Estimates, from a fitted model

Table. ML-estimated average volume per atom [Å³].
CeB4Si, 11.26
Cs2Ni2P2H8C2O7, 12.68
CsCdC3N3O3, 16.68
BaGe4Ni2S6, 20.3
Co2AlS, 12.45
Tl2CrF5, 17.76
Cu3NCl3, 19.22
FeVZnP2O9, 11.56
Cs4Br2O (space group I4/mmm, tetragonal), 41.3
KFeH4O2F4, 11.39
LiMn3P3O12, 11.48
GdH5Se2O8, 11.51
SnPrAg2, 22.6
Ca2DyMoO6, 12.93
IPt, 26.6
CuBiF6, 13.66